Ca<sub>7</sub>TiP<sub>10</sub>O<sub>34</sub> (P1) (at 300 K) was studied in ML-r²SCAN, where its lattice thermal conductivity κ<sub>l</sub> in the absence of isotopic disorder equals 1.02 W/mK.

Within ML-r²SCAN, amorphous Ta₀.₄₉Hf₀.₃₉In₀.₁₂O₂.₁₉ (remark: a learned potential made the glass) is found to have a static k value of 18.2.

Within ML-r2SCAN with HSE06 band edges, magnesium-site aluminum in Mg<sub>2</sub>V<sub>2</sub>O<sub>7</sub> (P2<sub>1</sub>/c) (remark: further charges may be stable) is found to have an acceptor ionization energy (−1/0) of 4.41 eV.

BaAuBi (F-43m) was studied in ML-PBEsol with spin–orbit coupling, where its room-temperature resistivity equals 62 μΩ cm.

A neutral silver vacancy defect in AgBa<sub>2</sub>InSe<sub>4</sub> (Cm) (Ag-rich) was studied in ML-r2SCAN+rVV10, where its formation enthalpy equals 0.47 eV.

The (210) surface of YCoP (Pnma) was studied in ML-RPBE, where its ΔE<sub>ads</sub>(OH) at the RPBE level equals -1.29 eV.

Within ML-r2SCANh, Y<sub>4</sub>Mg<sub>3</sub>In<sub>14</sub>Sn<sub>3</sub>N<sub>24</sub> (P3) is found to have a predicted electronic band gap of 1.32 eV.

K<sub>2</sub>Na<sub>6</sub>ZnCu<sub>3</sub>Te<sub>8</sub>Au<sub>4</sub> (Pm) was studied in ML-HSE, where its predicted electronic band gap equals 0.00 eV.

the (130) CdHf<sub>4</sub>N<sub>6</sub> surface (Cmcm) was studied in ML-r²SCAN, where its VBM depth below vacuum equals 4.12 eV.

GeW<sub>2</sub>TeSe<sub>4</sub> (C2) was studied in ML-r²SCAN, where its bulk modulus B equals 37.0 GPa.

Zn<sub>3</sub>Nb/amorphous HfO<sub>2</sub>, interfacial oxygen 2 nm⁻² was studied in ML-r²SCAN (remark: a learned potential made the glass; this method failed a lab check), where its effective work function equals 4.20 eV.

Within ML-HSE, Cr<sub>3</sub>Ni<sub>2</sub>N (P4<sub>1</sub>32) is found to have a predicted electronic band gap of 0.00 eV.

Within ML-r²SCAN, TaNiGa (F-43m) (remark: without LO-TO splitting) is found to have a highest-frequency Γ mode without LO–TO splitting of 271 cm⁻¹.

Within ML-r²SCAN, NaInTi3O8 (Cm) is found to have a direction-averaged phonon thermal conductivity of the isotopically pure crystal at 300 K from the Boltzmann transport equation with r2SCAN of 3.3 W/mK.

SrPdF<sub>6</sub> (R-3m) was studied in ML-r²SCAN, where its average electron effective mass equals 2.21 m₀.

A neutral missing Fe atom (VFe) in DyFe₂As₆ (Immm) (Fe-rich) was studied in ML-r²SCAN, where its formation enthalpy equals 1.18 eV.

Within ML-r²SCAN, a dilute solid solution of barium in Ag (P6<sub>3</sub>/mmc) is found to have an enthalpy of solution from the pure element of 0.87 eV.

LaMnPoO<sub>6</sub> (C2/c) was studied in ML-r2SCAN+U, where its average electron effective mass equals 2.08 m₀.

Within ML-r²SCAN, Zn<sub>5</sub>Ga (Cmmm) is found to have a bulk modulus B of 78 GPa.

the junction between In<sub>x</sub>Ga<sub>1−x</sub>As (x = 0.5625) and In<sub>0.375</sub>Al<sub>0.625</sub>As<sub>0.5625</sub>Sb<sub>0.4375</sub>, pseudomorphic on GaAs(001) was studied in ML-HSE06 with spin–orbit coupling (remark: this method failed a lab check), where its valence-band offset (In<sub>0.5625</sub>Ga<sub>0.4375</sub>As minus In<sub>0.375</sub>Al<sub>0.625</sub>As<sub>0.5625</sub>Sb<sub>0.4375</sub>) equals -0.28 eV.

Within ML-r2SCAN+rVV10 with HSE06 band edges, a cubic FeNi<sub>3</sub>(111) contact on tetragonal CaMoO<sub>4</sub>(001) (remark: this method failed a lab check) is found to have an n-type barrier height of 0.66 eV.

cubic TaC(100) on top of rhombohedral Bi<sub>2</sub>Te<sub>2</sub>Se(0001) was studied in ML-r2SCAN+rVV10 (remark: this method failed a lab check), where its work of separation (WoS) equals 0.59 J/m².

Within ML-r²SCAN, Er<sub>7</sub>LuTe<sub>4</sub>SO<sub>7</sub> (I4/mmm) (remark: 4f levels left out) is found to have a predicted electronic band gap of 1.46 eV.

amorphous Sb44S40Te16 was studied in ML-r2SCAN+rVV10 (remark: a learned potential made the glass), where its formation energy E<sub>f</sub> equals -0.12 eV atom⁻¹.